Rough figures, taken from calculations and perturbed at random

| Compound | Symmetry | System | Method | Result |
|---|---|---|---|---|
| SiC | P63mc | B migration by the vacancy mechanism, 4H, on Si's site, paired with a vacancy of Si, charge 0, unpaired electrons: 1 | approximate HSE06 | kinetic barrier to long-range diffusion (within the (0 0 1) plane) 7.22 eV |
| Sc2O3 | Ia-3 | N migration by the interstitial mechanism, bixbyite, charge +3 | approximate r2SCAN | migration barrier (in all three dimensions) 0.56 eV |
| Al2O3 | - | +1 state of K in interstitial configuration, corundum | approximate r2SCAN | hopping barrier for long-range diffusion (within the (0 0 1) plane) 3.2 eV |